Estimates, from a fitted model

# ML-estimated band gap [eV]
Y3H8I (P21/c, monoclinic): 2.71
RbBa2I5: 4.93
Ge2S: 1.03
GdBi25O39: 3.08
In8.61S38Sb17.39: 1.70
C8.92B0.08H8S: 2.43
Sr2Tb4NiB2O12: 3.55
In3.4Fe0.6Sn3O12 (R-3): 3.12